β-AlGaO3/β-AlGa0.5In0.5O3 heterojunction, strained to β-Al0.25Ga1.75O3 (−201) | an ML model of a dielectric-dependent hybrid+SOC (remark: this method failed a lab check) | Ev(β-AlGaO3) - Ev(β-AlIn0.5Ga0.5O3) -0.44 eV
AgTaO3/NaNbO3 heterojunction, strained to SrGeO3 (001) | an ML model of a dielectric-dependent hybrid+SOC (remark: this method failed a lab check) | Ev(AgTaO3) - Ev(NaNbO3) 0.94 eV
β-Al1.5In0.25Ga0.25O3/β-Al0.75In0.5Ga0.75O3 heterojunction, strained to β-Al1.5Ga0.5O3 (−201) | an ML model of a dielectric-dependent hybrid+SOC (remark: this method failed a lab check) | Ev(β-Al1.5In0.25Ga0.25O3) - Ev(β-Al0.75In0.5Ga0.75O3) -0.50 eV
β-AlGa0.5In0.5O3/β-AlGaO3 heterojunction, strained to β-Al0.75Ga1.25O3 (010) | an ML model of a dielectric-dependent hybrid+SOC (remark: this method failed a lab check) | Ev(β-AlIn0.5Ga0.5O3) - Ev(β-AlGaO3) 0.02 eV
SrZrO3/PbSnO3 heterojunction, strained to LaGa0.25Sc0.75O3 (001) | an ML model of a dielectric-dependent hybrid+SOC (remark: this method failed a lab check) | Ev(SrZrO3) - Ev(PbSnO3) -1.00 eV
β-Ga1.25Al0.75O3/β-Al0.5In0.25Ga1.25O3 heterojunction, strained to β-Ga2O3 (−201) | an ML model of a dielectric-dependent hybrid+SOC (remark: this method failed a lab check) | Ev(β-Al0.75Ga1.25O3) - Ev(β-Al0.5In0.25Ga1.25O3) -0.26 eV
β-Ga0.75Al1.25O3/β-Al0.75In0.5Ga0.75O3 heterojunction, strained to β-Al0.75In0.5Ga0.75O3 (001) | an ML model of a dielectric-dependent hybrid+SOC (remark: this method failed a lab check) | Ev(β-Al1.25Ga0.75O3) - Ev(β-Al0.75In0.5Ga0.75O3) -0.22 eV
β-AlGaO3/β-Ga1.75In0.25O3 heterojunction, strained to β-Al0.75Ga1.25O3 (001) | an ML model of a dielectric-dependent hybrid+SOC (remark: this method failed a lab check) | Ev(β-AlGaO3) - Ev(β-In0.25Ga1.75O3) -0.18 eV